# Properties predicted by machine learning for real and hypothetical materials

BaSrGd3DyO8 (Pmc21) / ML-r²SCAN (remark: without LO-TO splitting) / highest zone-center phonon 619 cm-1
melt-quenched amorphous Si0.46Sn0.3Zn0.24Ox / ML-r²SCAN+rVV10 (remark: a learned potential made the glass) / Young's modulus 83 GPa
C17H11ClO2 (P21) / ML-r²SCAN+rVV10 / estimated band gap 2.53 eV
Zn2C3S4 (Fd-3m), (3 1 1) facet / ML-r²SCAN / surface energy 0.17 J/m2
K8Os3Nb5Zn24 intermetallic (Ama2) / ML-r²SCAN / bulk modulus 37.1 GPa
Cu2Pt4Al (I4/mmm) / ML-r²SCAN / bulk modulus 212 GPa
melt-quenched amorphous TiTaOx (Ti:Ta = 80:20) / ML-r²SCAN+rVV10 (remark: a learned potential made the glass) / density 4.93 g/cm³
RhGa deposited on diamond(100) / ML-r²SCAN with HSE06 band edges (remark: this method failed a lab check) / electron barrier 4.59 eV
melt-quenched amorphous Ag–As–Se (21 at.% Ag, 34 at.% As and 45 at.% Se) / ML-r²SCAN+rVV10 (remark: a learned potential made the glass) / density 5.63 g/cm³
Sr2Nb2O7 (Cmc21), Sr and Nb on each other's sites, charge: 0 / ML-r²SCAN / energy to exchange two nearby atoms 3.46 eV
Ni11As3 (nickel arsenide) (Amm2) / ML-r²SCAN / formation energy -0.12 eV/atom
interface of Si1−xGex (x = 0.75) with Si1−xGex (x = 0.25), (001) orientation, at the in-plane lattice constant of Ge / ML-HSE06 with spin–orbit coupling (remark: this method failed a lab check) / hole barrier from the first layer into the second 0.25 eV
ZrFe3 intermetallic (R-3m) / ML-r²SCAN (remark: without LO-TO splitting) / highest zone-center phonon 341 cm-1
amorphous Zr47La32Nb21 oxide / ML-r²SCAN+rVV10 (remark: a learned potential made the glass) / formation energy -3.55 eV/atom
melt-quenched amorphous Y0.45Si0.37Ta0.18Ox / an ML model of a learned potential / density 4.78 g/cm³
Sb2S3 (Pnma) / ML-rev-vdW-DF2 / estimated band gap 1.10 eV